Predictions of a model fitted to DFT for real and hypothetical materials:

interface between CaGe and CdZnTe₂(110) by ML-r2SCAN => γ_int -0.75 J/m2
interface between CuTe and CdZnTe₂(110) by ML-r2SCAN => γ_int 0.44 J/m2
interface between ScP and SiGe(110) by ML-r2SCAN => γ_int 1.01 J/m2
interface between ZrB₂ and AlN(0001) by ML-r2SCAN => γ_int 2.33 J/m2
interface between Ti₂Cu₃ and AlN(0001) by ML-r2SCAN => γ_int 1.82 J/m2
interface between ZrCr₂ and AlAs(001) by ML-r2SCAN => γ_int 0.27 J/m2
interface between GdB₆ and ZnTe(001) by ML-r2SCAN => γ_int 0.63 J/m2
LuSi on InAs(001) by ML-r2SCAN => γ_int -0.16 J/m2